# Predictions of a model fitted to DFT (not calculations)

With ML-r2SCAN+rVV10, we obtain for amorphous Sc2O3-TiO2-SrO-Ga2O3 (molar ratio 27.8:41.1:26.5:4.6) (remark: a learned potential made the glass) a mean coordination of the cations of 5.91.

Calculations on intermetallic Ni9RhPt2 (P4/mmm) with ML-r²SCAN yield a Debye temperature of the mean phonon frequency of 357 K.

Calculations on intermetallic Mg10Au3Al3 (P-62m) with ML-r²SCAN yield a lowest plasmon of 11.5 eV.

With ML-r²SCAN, we obtain for Tl2PdP2S6 (Pccm) a r2SCAN gap without the coupling of 1.47 eV.

Calculations on ordered Cs1.5Na0.5AgH3 (P-3m1) with ML-r2SCAN with spin–orbit coupling yield a valence spin splitting of 0.00 meV.

Calculations on intermetallic V4MoNi (I422) with ML-r²SCAN yield a reflectance (650 nm) of 63.3 %.

With ML-r²SCAN, we obtain for HfNb4Cr3Ga2Ir3 (P-6m2) an interband ε2 (3 eV) of 23.3.

Calculations on C24H16HgMn2N4S6As2 (P-1) with ML-r2SCAN+rVV10 yield a transverse sound speed of 1.61 km/s.

Calculations on intermetallic Sr3Mg4ScMo (Pm-3) with ML-r²SCAN yield an interband ε2 (1.5 eV) of 16.9.

Calculations on Zr2NiP (zirconium nickel phosphide) (P21/m) with ML-r²SCAN yield a mean sound speed of 4.12 km/s.

Calculations on GaAlSe3 (gallium aluminum selenide) (I41/amd) with ML-r2SCAN with spin–orbit coupling yield a valence spin splitting coefficient α of 0.0000 eV Å.

With ML-r²SCAN, we obtain for Li3SI (R3) a total infrared intensity of 1603 km/mol.

Calculations on Na4Sn3F10 (sodium tin fluoride) (C2/c) with ML-r2SCAN with spin–orbit coupling yield a valence spin splitting coefficient α of 0.0000 eV Å.

Calculations on K2BaCu(BrO2)6 (Fmmm) with ML-r2SCAN shifted to the HSE06 gap yield an onset of direct absorption at 10 per μm of 4.01 eV.

With ML-r²SCAN, we obtain for Ni21PdAl17Sb2 (nickel palladium aluminum antimonide) (R3m) a magnetisation of 0.027 T.

With ML-r2SCAN+rVV10, we obtain for GdInSnCl6 (gadolinium indium tin chloride) (P312) an electron mass (along c) of 17.9 m_e.

Calculations on intermetallic CrMn2Al5 (I4/mmm) with ML-r²SCAN yield a permittivity at 633 nm (ε1) of 3.0.

With ML-r²SCAN, we obtain for intermetallic BeBi2Ir3Pt (Fmm2) an interband ε2 (1.5 eV) of 31.4.

With ML-r2SCAN and HSE06, we obtain for YBiRu2O7 (yttrium bismuth ruthenium oxide) (Imma) a refractive index of 2.81.

With ML-r²SCAN, we obtain for Co6Pb3N4 (cobalt lead nitride) (Pmn21) a net magnetic moment of 0.001 μB per atom.

With ML-r²SCAN, we obtain for intermetallic La4Sr8Ca (R-3m) a cohesive energy of 2.37 eV/atom.

Calculations on interstitial B in CaSnS2 (R-3m) with ML-r2SCAN+rVV10, against HSE06's band edges yield a defect's deepest level, from the nearer band edge of 0.68 eV.

With ML-r2SCAN shifted to the HSE06 gap, we obtain for Na3Pu2VSe6 (C2/m) a refractive index at long wavelengths of 2.74.

Calculations on La6Y4AgO3 (lanthanum yttrium silver oxide) (P-43m) with ML-r²SCAN yield a cohesive energy of 4.98 eV/atom.

Calculations on CaBeGe (R-3m) with ML-r²SCAN yield a lowest plasmon of 13.8 eV.

With ML-r²SCAN, we obtain for intermetallic Ca2Pd4Zn3Ga (P-4m2) an interband ε2 (0.75 eV) of 62.

With ML-r²SCAN, we obtain for SrLiB2Pt8 (P3m1) an interband ε2 (1 eV) of 40.4.

With ML-r²SCAN, we obtain for ErRhIn (P-62m) a reflectance (650 nm) of 49.8 %.

With ML-r²SCAN, we obtain for intermetallic Al3Hg2 (P4/mbm) an elastic constant (C44) of 21.6 GPa.

With ML-r²SCAN, we obtain for CaLa4YCu2Sn (R3m) a mean interband ε2 from 800 to 2500 nm of 39.4.

With ML-r²SCAN, we obtain for La2TiCuAs2O2 (P-4m2) an elastic constant (C66) of 55.0 GPa.

Calculations on intermetallic BaAu3In4 (P4/mmm) with ML-r²SCAN yield an elastic constant (C11) of 97 GPa.